Ni5Ga3/AlGaAs2(001)
functional: ML-r2SCAN meta-GGA
interface energy: 1.10 J/m²

Cd2BeMgSe4 [I-42d], nickel-for-cadmium substitution (NiCd)
functional: ML-r2SCAN+rVV10 with HSE06 band edges
remark: further charges may be stable
transition level above valence band (0/-1): 2.10 eV

Rh(001)/MgB2(10−11) (aluminium diboride type) interface
functional: ML-r2SCAN+rVV10
remark: this method failed a lab check
work of separation: 4.43 J/m²

Al(111) on PbWO4(101) (scheelite structure)
functional: ML-r2SCAN+rVV10
remark: this method failed a lab check
work of separation: 0.56 J/m²

Cu3Ge2AsSe4 [Cm]
functional: ML-HSE06 hybrid DFT
predicted band gap: 0.14 eV

In2AuGdS4 [Fmm2]
functional: ML-r2SCAN meta-GGA
electronic permittivity: 8.8

Nd2Co2Al [Immm]
functional: ML-r2SCAN meta-GGA
remark: 4f levels left out
predicted band gap: 0.00 eV

ML GeS supported on Ag(111)
functional: ML-r2SCAN+rVV10
unrelaxed work of separation: 0.81 J/m²